Estimated by a model fitted to DFT

With ML-HSE06, we obtain for Ge on Si's site next to Lu on Si's site in α-quartz SiO2 a binding energy for Ge_Si(0) + Lu_Si(+1) → Ge_Si–Lu_Si(+1) of 0.23 eV.

Calculations on a complex of N occupying one O site and the Cr_i defect at nearest-neighbour separation in monoclinic HfO2 (P21/c) with estimated HSE06 yield a pair binding energy (N_O(-1) + Cr_i(-1) → N_O–Cr_i(-2)) of -0.06 eV.

Calculations on C on N's site next to interstitial Ni in wurtzite GaN with ML-predicted HSE06 yield a binding energy with pair and constituents neutral of 2.12 eV.

With surrogate HSE06, we obtain for the B_Zr substitutional defect next to Hf at a site normally held by Zr in monoclinic ZrO2 a fixed-charge binding energy (q = +1) of 0.01 eV.

With estimated HSE06, we obtain for one Mn atom in place of a host Zn atom with one Sn atom in place of a host Zn atom as its nearest neighbour in wurtzite ZnO a fixed-charge binding energy (q = +1) of 0.29 eV.

Calculations on a N_i interstitial beside Se replacing an O atom in ceria (CeO2) with ML-predicted HSE06 yield a neutral complex dissociation energy of 0.26 eV.

With ML-estimated HSE06, we obtain for the 1NN complex of Cd substituting for Ga with one K atom in place of a host In atom in InGaZnO4 (P2/m) (an ordered alloy) an equilibrium binding energy at the conduction band's bottom of -0.74 eV.

With ML-HSE06, we obtain for yttrium in place of one gallium atom beside magnesium substituting for gallium in beta-Ga2O3 a complex binding energy for total charge +1 of 0.24 eV.

With ML-predicted HSE06, we obtain for the K_Sc-Li_Sc complex in bixbyite Sc2O3 a binding energy of the complex formed via K_Sc(-2) + Li_Sc(-2) → K_Sc–Li_Sc(-4) of -0.58 eV.

With surrogate HSE06, we obtain for a complex of Al occupying one Si site and substitutional Au on the C site at nearest-neighbour separation in zinc-blende SiC a binding energy of the neutral pair of 1.91 eV.

With surrogate HSE06, we obtain for the first-neighbour pair formed by Sc on the Hf sublattice and a single Fe interstitial in HfZrO4 (Pc) (an ordered alloy) a binding energy (attraction positive) for Sc_Hf(-1) + Fe_i(0) → Sc_Hf–Fe_i(-1) of 0.18 eV.

Calculations on Y on Mg's site next to a vacancy of O in MgO (Fm-3m) with estimated HSE06 yield an energy lowering upon pairing, Y_Mg(+1) + v_O(0) → Y_Mg–v_O(+1) of 0.19 eV.

With ML-predicted HSE, we obtain for S on Si's site next to interstitial vanadium (V, which isn't a vacancy) in diamond cubic Si (Fd-3m) a binding energy Eb ((S_Si-vanadium_i)• formed from S_Si× + vanadium_i•, positive if bound) of 1.6 eV.

With ML-HSE06, we obtain for W on the Al sublattice and substitutional Ga on the N site on neighbouring sites in wurtzite AlN an energy released by the reaction Ga_N(+2) + W_Al(+3) → Ga_N–W_Al(+5) of -1.26 eV.

With ML-HSE06, we obtain for C replacing a Ga atom paired with La in place of one Ga atom in zinc-blende GaAs a neutral-state association energy of 0.58 eV.

With ML-estimated HSE06, we obtain for the B-on-Si substitution as a nearest neighbour of the Zn-on-Si substitution in hafnon, HfSiO4 a reaction energy gain for B_Si(+1) + Zn_Si(+1) → B_Si–Zn_Si(+2) of 0.56 eV.

Calculations on Mo on W's site next to interstitial Be in 2H-WS2 (P63/mmc) with ML-predicted HSE06 yield a binding energy with pair and constituents neutral of -0.04 eV.

Calculations on the Mg-on-W substitution adjacent to one Mo atom in place of a host W atom in bulk 2H-WSe2 with surrogate HSE06 yield a binding energy of the pair in charge state 0 of 0.07 eV.

With ML-predicted HSE06, we obtain for S in place of one O atom next to a missing O atom in rhombohedral perovskite LaAlO3 a reaction energy gain for S_O(+4) + v_O(+2) → S_O–v_O(+6) of -0.43 eV.

With surrogate HSE06, we obtain for Al on In's site next to P on O's site in bixbyite In2O3 a pair binding energy for a Fermi level at the host's own trapped hole's level of 0.9 eV.

With surrogate HSE06, we obtain for a nearest-neighbor pair of interstitial H and a Zr atom occupying a Si site in beta-Si3N4 a binding energy when E_F lies at mid-gap of 0.31 eV.

With ML-predicted HSE06, we obtain for Ba on Sn's site next to Si on Sn's site in tetragonal SnO a complex binding energy for total charge 0 of 0.32 eV.

With estimated HSE06, we obtain for the Si_C substitutional defect adjacent to substitutional B on the C site in diamond (C) a binding energy of the complex formed via B_C(-1) + Si_C(0) → B_C–Si_C(-1) of -1.37 eV.

Calculations on the first-neighbour pair formed by the O-on-F substitution and the F monovacancy in fluorite CaF2 with ML-HSE06 yield a binding energy for O_F(-1) + v_F(+1) → O_F–v_F(0) of 1.03 eV.